(100) zinc indium selenide surface (I-4, no. 82), from the bulk band edges by ML-r²SCAN+rVV10 => IP 6.62 eV
nickel niobium nitride NiNb2N4 (P4122, no. 91), (110) surface, from the bulk band edges by ML-r²SCAN => IP 4.95 eV
Cd2ZnMoO6 (I4/m), (100) surface, from the bulk band edges by ML-HSE => IP 7.61 eV
LaAcO2(O2) (C2/m), (10-1) surface, from the bulk band edges by ML-r²SCAN => IP 5.20 eV
(100) SnGe3Se4 surface (Pm, no. 6), from the bulk band edges by ML-r²SCAN+rVV10 => IP 4.79 eV
silver copper neptunium telluride AgCuNpTe3 (Cmcm, no. 63), (130) surface, from the bulk band edges by ML-r²SCAN => IP 4.88 eV
vanadium tungsten sulfide VWS8 (I213, no. 199), (100) surface, from the bulk band edges by ML-HSE => IP 5.77 eV
calcium hafnium oxide Ca2Hf7O16 (R-3, no. 148), (01-12) surface, from the bulk band edges by ML-HSE => IP 7.33 eV
lithium rhodium sulfide LiRhS2 (R-3m, no. 166), (01-12) surface, from the bulk band edges by ML-HSE => IP 5.95 eV
(100) gallium(III) sulfide surface (I41md, no. 109), from the bulk band edges by ML-r²SCAN+rVV10 => IP 6.30 eV
(001) Hg4Ag5P8Cl5 surface (C2/m, no. 12), from the bulk band edges by ML-r²SCAN => IP 6.36 eV
(10-4) CdAg2SiTe2S2 surface (C2, no. 5), from the bulk band edges by ML-r²SCAN => IP 5.51 eV